These calculated values have been blurred a little, so none is exact.

In the approximate r2SCAN with HSE06 band edges description of RuB$_2$ on SiGe(110) (remark: this method failed its lab check), the p-type Schottky barrier is about 0.1 eV.
Our approximate r2SCAN+rVV10 with HSE06 band edges estimate of the p-type Schottky barrier for cubic GaP(110) covered by cubic Co$_2$MnGa(110) (remark: this method failed a lab check: a barrier's change between two metals on one substrate) is about 0.9 eV.
Within the approximate r2SCAN with HSE06 band edges approximation, the p-type Schottky barrier for a Fe/a-ZrO$_2$ stack (remark: a learned potential made the glass; doubtful) takes the value about 3.55 eV.
With exchange and correlation described by approximate r2SCAN+rVV10 with HSE06 band edges, the p-type Schottky barrier for rhombohedral RbSmS$_2$(0001) covered by hexagonal Tl(10-11) (remark: this method failed a lab check: a barrier's change between two metals on one substrate; 4f levels left out) is about 0.2 eV.
The p-type Schottky barrier that approximate r2SCAN with HSE06 band edges assigns to TaGe$_2$ on Ge(100) is -0.06 eV.
With the approximate r2SCAN+rVV10 with HSE06 band edges functional, the p-type Schottky barrier for a W(111) contact to 1L-HfSe$_2$ (remark: this method failed a lab check: a barrier's change between two contacts, against spectra) works out to about 0.8 eV.
When Sc on Si(110) is treated with approximate r2SCAN with HSE06 band edges, the p-type Schottky barrier is 0.76 eV.
